1. Ir5In2B4 (Cm): ML-r2SCAN reflectance (550 nm) 46.7 %
2. YSc5Zn4 (P4/mmm): ML-r2SCAN reflectance (550 nm) 49.2 %
3. YRuB4 (Pbam, No. 55): ML-r2SCAN reflectance (550 nm) 43.3 %
4. ZrSrAl2Si2 (P-3m1): ML-r2SCAN reflectance (550 nm) 47.3 %
5. Zn4Cu4Ir3Rh3Au8 (P3m1, No. 156): ML-r2SCAN reflectance (550 nm) 63.7 %
6. Al2SrIn3 (Fmmm, No. 69): ML-r2SCAN reflectance (550 nm) 71.4 %
7. Ba2ScSb2 (Ibam, No. 72): ML-r2SCAN+rVV10 reflectance (550 nm) 31.2 %
8. BaGe2Pd6Pt8 (P4mm, No. 99): ML-r2SCAN reflectance (550 nm) 59.8 %